crystal; space group; system; theory; remark; transition level above valence band (+1/0) [eV]
K3Co2TaN4; No. 2; nitrogen-site vacancy (V_{N}); ML-HSE; further charges may be stable; 1.28
RaY₂O₄; No. 63; Y antisite on the Ra site; ML-DD-RSH-CAM; further charges may be stable; 5.57
CaIn2O4; Fd-3m; interstitial H; ML-r²SCAN with HSE06 band edges; further charges may be stable; 3.52
Ag2CdSnSe3S; Cm; Tb on Ag's site; ML-HSE; "further charges may be stable; 4f levels left out"; 0.82
Mg3ZnSi4As8; No. 7; antisite silicon on the magnesium sublattice (Si_{Mg}); ML-r²SCAN with HSE06 band edges; further charges may be stable; 1.27
BaNiO2; No. 63; bromine dopant on an oxygen site (Br_{O}); ML-r²SCAN with HSE06 band edges; further charges may be stable; 1.36
AgCuZnSnTe4; No. 82; interstitial nickel (Ni_{i}); ML-r²SCAN+rVV10 with HSE06 band edges; further charges may be stable; 0.21
Sr12AlGa3Sb12; No. 5; tellurium dopant on an antimony site (Te_{Sb}); ML-HSE; further charges may be stable; 0.97
KNF5; No. 63; antisite fluorine on the nitrogen sublattice (F_{N}); ML-DD-RSH-CAM; further charges may be stable; 3.07
Mg2ZnWN4; No. 31; nitrogen-site vacancy (V_{N}); ML-HSE; further charges may be stable; 2.92
Sr2Ge7O16; No. 117; antisite germanium on the strontium sublattice (Ge_{Sr}); ML-r²SCAN with HSE06 band edges; further charges may be stable; 1.78
Cd3MnTe4; No. 121; antisite tellurium on the cadmium sublattice (Te_{Cd}); ML-r²SCAN+rVV10 with HSE06 band edges; further charges may be stable; 0.48
ZnGeO3; No. 161; iodine dopant on an oxygen site (I_{O}); ML-HSE; further charges may be stable; 3.61
SiO2; No. 122; boron dopant on a silicon site (B_{Si}); ML-HSE; further charges may be stable; 0.13
NbO(AsO4); No. 85; hydrogen dopant on an oxygen site (H_{O}); ML-HSE; further charges may be stable; 3.86
Ag2In2TeSe3; C2; Gd on Ag's site; ML-HSE; "further charges may be stable; 4f levels left out"; 0.95
Ca3(BO3)2; R-3c; Cl on O's site; ML-HSE; further charges may be stable; 4.80
La3BO6; No. 36; antisite lanthanum on the boron sublattice (La_{B}); ML-DD-RSH-CAM; further charges may be stable; 1.67
AlBr3; No. 63; interstitial hydrogen (H_{i}); ML-HSE; further charges may be stable; 2.33
Ca5BaTe6; No. 12; tellurium-site vacancy (V_{Te}); ML-r²SCAN+rVV10 with HSE06 band edges; further charges may be stable; 1.99
LaCrCu2O2S2; P4mm; Mn on Cu's site; ML-HSE; further charges may be stable; 1.39
SrNbF7; No. 11; sulfur dopant on a fluorine site (S_{F}); ML-HSE; further charges may be stable; 3.79
Tl4ScPu3S8; No. 166; scandium self-interstitial (Sc_{i}); ML-r²SCAN with HSE06 band edges; further charges may be stable; 1.62
Bi2MgTiO6; No. 7; sulfur dopant on an oxygen site (S_{O}); ML-r²SCAN+rVV10 with HSE06 band edges; further charges may be stable; 1.14